Estimates, from a fitted model

For each compound: ML-estimated bulk modulus B [gigapascals]; ML-estimated enthalpy of formation ΔH_f [eV per atom]
Cu₃N₀.₉₈O₀.₀₃₅S₀.₀₁₅ | 110 0.18
RbSr₁.₈₄Eu₀.₁₆Br₅ | 18 -2.4
P₁₂IrRu₄ | 200 -0.64
Rh₁₅Dy₂S₁₅ | 150 -0.68
K₃As₄P₃ | 15 -0.40
Mn₂Bi₂O₇ | 130 -1.6
Li11Nb2As3O18 | 65 -2.3
Sr₁.₉₁Ba₀.₀₉CoO₂Cu₂S₂ | 76 -1.6
Li₃GaAs₂ | 44 -0.69
YFe₁.₇Mn₀.₃Si₂ | 130 -0.63
TmScO₃ | 180 -3.9
Mg₀.₉₆Mn₀.₀₄O₂H₂ | 41 -1.9
Cr2Ge | 130 -0.12
Zn₀.₁Hg₀.₉Cr₂Se₄ | 77 -0.62
La₀.₅₈Ca₀.₄₂MnO₃ | 150 -2.8
YNi2Co2Ge | 140 -0.45
Cu₀.₂₅Mn₀.₇₅ | 90 -0.02
Hf2HN | 180 -1.2
Cs₄Li₂BH₁₂N₇ | 22 -0.48
Cs₂NiO₃ | 29 -1.3
Na₀.₅₄Ca₀.₆₂Mg₀.₄₆Ti₀.₃₈Ge₂O₆ | 100 -2.4
Ca₁.₇Mg₀.₃GeO₄ | 100 -2.9
MnC2 | 130 0.30
Fe₁.₉Zn₀.₁SiO₄ | 140 -2.2